# Neural-network predictions for possibly hypothetical materials

Sr<sub>2</sub>Lu<sub>2</sub>GeP<sub>7</sub>Br<sub>3</sub>(010) surface [P2<sub>1</sub>, #4]; ML-r2SCAN meta-GGA; ionization energy 4.77 eV
MgBeH<sub>4</sub>(114) surface [I4<sub>1</sub>/amd, #141]; ML-r2SCAN meta-GGA; ionization energy 6.59 eV
CdTeO<sub>2</sub>F<sub>2</sub>(010) surface [P2/c, #13]; ML-r2SCAN meta-GGA; ionization energy 7.41 eV
Cu<sub>2</sub>ZnIn<sub>2</sub>S<sub>5</sub>(010) surface [Cm, #8]; ML-r2SCAN+rVV10; ionization energy 5.20 eV
Ca3Si6O12N2 [P-3], (0001) surface; ML-r2SCAN meta-GGA; ionization energy 4.96 eV
CaY2S4 [Pnma], (210) surface; ML-r2SCAN meta-GGA; ionization energy 5.86 eV
Ag<sub>3</sub>IrTa<sub>8</sub>F<sub>48</sub>(100) surface [P-1, #2]; ML-r2SCAN+D4; ionization energy 8.06 eV
RaZnB2O5 [C2], (001) surface; ML-r2SCAN meta-GGA; ionization energy 4.15 eV
RbGaTe<sub>2</sub>(110) surface [I-42d, #122]; ML-r2SCAN+rVV10; ionization energy 4.80 eV
Ba<sub>4</sub>LaAsSe<sub>4</sub>(310) surface [I4/m, #87]; ML-r2SCAN+rVV10; ionization energy 3.63 eV
Zn<sub>10</sub>SiTe<sub>4</sub>S<sub>8</sub>(113) surface [P-4m2, #115]; ML-r2SCAN meta-GGA; ionization energy 5.66 eV
Mg2BeSe3 [C2221], (110) surface; ML-r2SCAN+rVV10; ionization energy 6.49 eV
CaMg<sub>3</sub>(CO<sub>3</sub>)<sub>4</sub>(11-20) surface [R-3, #148]; ML-r2SCAN meta-GGA; ionization energy 6.60 eV
CaB<sub>2</sub>TiO<sub>6</sub>(111) surface [P2<sub>1</sub>/c, #14]; ML-r2SCAN meta-GGA; ionization energy 6.81 eV
K<sub>2</sub>USn<sub>2</sub>S<sub>6</sub>(10-1) surface [C2/m, #12]; ML-r2SCAN meta-GGA; ionization energy 4.66 eV
Y<sub>2</sub>Th<sub>2</sub>O<sub>5</sub>Se<sub>2</sub>(001) surface [I4/mmm, #139]; ML-r2SCAN meta-GGA; ionization energy 6.48 eV
SiSbO<sub>3</sub>F(010) surface [P2<sub>1</sub>/c, #14]; ML-r2SCAN+rVV10; ionization energy 7.11 eV
Cu2CdZrS4 [P-42m], (100) surface; ML-r2SCAN meta-GGA; ionization energy 5.36 eV
KNaMgGeO<sub>4</sub>(010) surface [Pca2<sub>1</sub>, #29]; ML-r2SCAN+rVV10; ionization energy 4.55 eV
Li<sub>2</sub>HfSeS<sub>2</sub>(100) surface [Cmc2<sub>1</sub>, #36]; ML-r2SCAN meta-GGA; ionization energy 5.81 eV
BaZnSb2O5 [P4mm], (111) surface; ML-r2SCAN meta-GGA; ionization energy 4.80 eV
KRa<sub>2</sub>Nb<sub>3</sub>O<sub>10</sub>(001) surface [P4/mmm, #123]; ML-r2SCAN meta-GGA; ionization energy 4.87 eV
LiSi<sub>2</sub>N<sub>3</sub>(010) surface [Imm2, #44]; ML-r2SCAN meta-GGA; ionization energy 5.56 eV
Ni<sub>7</sub>PdGa<sub>16</sub>Se<sub>32</sub>(001) surface [C2/m, #12]; ML-r2SCAN+rVV10; ionization energy 4.44 eV